Approximate values from a learned model for real and hypothetical materials:

We ran ML-HSE06+SOC on AlAs0.4375Sb0.5625/In0.125Al0.4375Ga0.4375As on GaAs(001) (remark: this method failed a lab check) and found that its valence band offset of AlAs0.4375Sb0.5625 with respect to In0.125Al0.4375Ga0.4375As is 0.5 eV.

We ran ML-HSE06+SOC on the Si/Si0.46875Ge0.53125 heterojunction on Ge(001) (remark: this method failed a lab check) and found that its valence band offset of Si with respect to Si0.46875Ge0.53125 is -0.3 eV.

We ran ML-HSE06+SOC on the In0.4375Ga0.5625As/Al0.5Ga0.5Sb heterojunction on InAs(001) (remark: this method failed a lab check) and found that its valence band offset of In0.4375Ga0.5625As with respect to Al0.5Ga0.5Sb is -0.2 eV.

When In0.0625Ga0.9375P/GaAs0.5P0.5 on In0.25Al0.75P(001) is calculated with ML-HSE06+SOC (remark: this method failed a lab check), the valence band offset of In0.0625Ga0.9375P with respect to GaAs0.5P0.5 is -0.2 eV.

When Al0.5625Ga0.4375As0.625Sb0.375/AlSb on GaSb(001) is calculated with ML-HSE06+SOC (remark: this method failed a lab check), the valence band offset of Al0.5625Ga0.4375As0.625Sb0.375 with respect to AlSb is 0.0 eV.

We ran ML-HSE06+SOC on Si0.46875Ge0.53125/In0.3125Ga0.6875As0.5P0.5 on In0.0625Al0.9375P(110) (remark: this method failed a lab check) and found that its valence band offset of Si0.46875Ge0.53125 with respect to In0.3125Ga0.6875As0.5P0.5 is 0.2 eV.

When the In0.5625Al0.1875Ga0.25As/InAs0.625P0.375 heterojunction on InP(001) is calculated with ML-HSE06+SOC (remark: this method failed a lab check), the valence band offset of In0.5625Al0.1875Ga0.25As with respect to InAs0.625P0.375 is 0.0 eV.

We ran ML-HSE06+SOC on the In0.375Al0.625As/InAs heterojunction on InP(001) (remark: this method failed a lab check) and found that its valence band offset of In0.375Al0.625As with respect to InAs is -0.4 eV.

We ran ML-HSE06+SOC on the In0.0625Al0.8125Ga0.125As/InAs0.9375P0.0625 heterojunction on GaSb(110) (remark: this method failed a lab check) and found that its valence band offset of In0.0625Al0.8125Ga0.125As with respect to InAs0.9375P0.0625 is -0.1 eV.

We ran ML-HSE06+SOC on AlP0.3125Sb0.6875/In0.5Al0.5As0.8125P0.1875 on InP(001) (remark: this method failed a lab check) and found that its valence band offset of AlP0.3125Sb0.6875 with respect to In0.5Al0.5As0.8125P0.1875 is 0.5 eV.

We ran ML-HSE06+SOC on the AlAs0.625Sb0.375/In0.4375Al0.5625As heterojunction on Zn0.5Cd0.5Se(001) (remark: this method failed a lab check) and found that its valence band offset of AlAs0.625Sb0.375 with respect to In0.4375Al0.5625As is 0.3 eV.

When the GaAs0.1875Sb0.8125/InAs0.375P0.625 heterojunction on InAs(001) is calculated with ML-HSE06+SOC (remark: this method failed a lab check), the valence band offset of GaAs0.1875Sb0.8125 with respect to InAs0.375P0.625 is 0.7 eV.